# Learned estimates of DFT results for known or invented materials

WGaLiTeO8 in P2
functional: ML-r2SCAN shifted to the HSE06 gap+SOC
refractive index at 589 nm: 2.1

C16H16N2Ba3 in P-1
functional: ML-r2SCAN+rVV10 shifted to the HSE06 gap
refractive index at 589 nm: 1.9

NbNaO2 in P-6m2
functional: ML-r2SCAN shifted to the HSE06 gap+SOC
refractive index at 589 nm: 3.3

MnSrBa2N2O in R3m
functional: ML-r2SCAN shifted to the HSE06 gap
refractive index at 589 nm: 2.8

vanadium trifluoride oxide (VOF3) in Cmcm
functional: ML-r2SCAN+rVV10 shifted to the HSE06 gap
refractive index at 589 nm: 1.9

MoAg2F8 in P1
functional: ML-r2SCAN shifted to the HSE06 gap
refractive index at 589 nm: 2.3

C20H18Br4Cl2Os2N2O2 in P-1
functional: ML-r2SCAN+rVV10 shifted to the HSE06 gap
refractive index at 589 nm: 2.1

MnLaCaPO6 in Pc
functional: ML-r2SCAN+U shifted to the HSE06 gap
refractive index at 589 nm: 1.9

TiAl2La3O9 in C2/m
functional: ML-r2SCAN+U shifted to the HSE06 gap
refractive index at 589 nm: 2.2

TlGeIBr2 in Cm
functional: ML-r2SCAN+rVV10 shifted to the HSE06 gap
refractive index at 589 nm: 3.1

Cu2Y2O5 in Pnma
functional: ML-r2SCAN shifted to the HSE06 gap
refractive index at 589 nm: 2.1

FeCoCl6 in C2/m
functional: ML-r2SCAN+U+rVV10 shifted to the HSE06 gap
refractive index at 589 nm: 2.5

PuNiSmO6 in P-31c
functional: ML-r2SCAN+U shifted to the HSE06 gap
refractive index at 589 nm: 2.5

Ba2SiSe4 in P21/m
functional: ML-r2SCAN+rVV10 shifted to the HSE06 gap
refractive index at 589 nm: 2.4

Sr3CeS7 in Imm2
functional: ML-r2SCAN+rVV10 shifted to the HSE06 gap
refractive index at 589 nm: 2.9

MgBa2F6 in P21/c
functional: ML-r2SCAN+rVV10 shifted to the HSE06 gap
refractive index at 589 nm: 1.5

Be2Y2O5 in C2/c
functional: ML-r2SCAN shifted to the HSE06 gap
refractive index at 589 nm: 1.9

KRa2Nb3O10 in P4/mmm
functional: ML-r2SCAN shifted to the HSE06 gap
refractive index at 589 nm: 2.1

KCu(SO4)2 in R-3
functional: ML-r2SCAN+U shifted to the HSE06 gap
refractive index at 589 nm: 2.7

C16H17IO3 in P-1
functional: ML-r2SCAN+rVV10 shifted to the HSE06 gap
refractive index at 589 nm: 1.8

SnIn2O6 in C2/m
functional: ML-r2SCAN shifted to the HSE06 gap
refractive index at 589 nm: 2.0

C4H12Cl14O2 in P-1
functional: ML-r2SCAN+rVV10 shifted to the HSE06 gap
refractive index at 589 nm: 1.7

Li3TeAu2S5Cl3 in R3m
functional: ML-r2SCAN shifted to the HSE06 gap
refractive index at 589 nm: 2.7

Rb3Na2SnBi3 in Ibca
functional: ML-r2SCAN+rVV10 shifted to the HSE06 gap
refractive index at 589 nm: 3.2

BiLa3Se3 in R3c
functional: ML-r2SCAN+rVV10 shifted to the HSE06 gap
refractive index at 589 nm: 3.9

C14H32Nd2O28 in P-1
functional: ML-r2SCAN+rVV10 shifted to the HSE06 gap
refractive index at 589 nm: 1.6

BaMnFeF6 in P-31c
functional: ML-r2SCAN+U shifted to the HSE06 gap
refractive index at 589 nm: 1.5

BiAgBaTe3 in P21/m
functional: ML-r2SCAN shifted to the HSE06 gap+SOC
refractive index at 589 nm: 4.2

SrAuO2 in R-3m
functional: ML-r2SCAN shifted to the HSE06 gap
refractive index at 589 nm: 2.2

PtCa2O4 in Cmmm
functional: ML-r2SCAN shifted to the HSE06 gap
refractive index at 589 nm: 2.1

LaCsS4 in P4/nbm
functional: ML-r2SCAN+rVV10 shifted to the HSE06 gap
refractive index at 589 nm: 2.4

AgYBaTe3 in P21/m
functional: ML-r2SCAN+rVV10 shifted to the HSE06 gap
refractive index at 589 nm: 3.1